Surrogate-model predictions for materials that may not exist.

ML-r2SCAN with HSE06's shift run on a-(In2O3)0.244(SiO2)0.372(WO3)0.346(Ga2O3)0.038 (remark: a learned potential made the glass; this method failed a lab check) finished: estimated optical gap E_opt from Tauc extrapolation = 4.23 eV
ML-r2SCAN run on Zn3Y6Ca5Te13S4 [C2] finished: directionally averaged lattice thermal conductivity κl at 300 K for a monoisotopic composition (Peierls–Boltzmann equation, r2SCAN) = 1.07 W m⁻¹ K⁻¹
ML-HSE06 run on Pd2Zn3Be2Ca4O13(110) slab [Cmc21], from the bulk band edges finished: ionisation energy = 6.11 eV
ML-r2SCAN with HSE06 band edges run on Al4C2SeS [I-4], P_S defect, growth conditions most conducive to defect formation (remark: further charges may be stable) finished: formation energy with the Fermi level at midgap = 1.45 eV
ML-r2SCAN run on ZnCu2Sb2S5 [P1], T = 300 K finished: lattice thermal conductivity κ_pure of isotopically pure material = 3.3 W m⁻¹ K⁻¹
ML-r2SCAN run on Co2ScC3 [C2/c] finished: ΔEf = -0.16 eV/atom
ML-r2SCAN+rVV10 run on MnPbK2I2Cl4(100) slab [P21/c] finished: ionisation energy = 6.22 eV
ML-HSE06 + spin-orbit coupling run on SiGe (Ge content 62.5%)/GeSn (Sn content 3.125%) interface on a (001) Si0.75Ge0.25 substrate (remark: this method failed a lab check) finished: Ec(second layer) - Ec(first layer) = 0.12 eV
ML-HSE06 run on TaZrLaO6 [P212121] finished: static dielectric constant κ = 29.3
ML-r2SCAN with HSE06 band edges run on SrZn2As2O8 [P21/c], Si_O defect (remark: further charges may be stable) finished: charge-state transition level (0/−) referenced to the VBM = 3.99 eV
ML-r2SCAN run on TaBaI3 [Pm-3m] (remark: without LO-TO splitting) finished: highest Γ-point phonon frequency = 171 cm^-1
ML-r2SCAN run on crystalline Hf3W on amorphous HfO2 (remark: a learned potential made the glass) finished: W_sep (unrelaxed) = 3.91 J/m²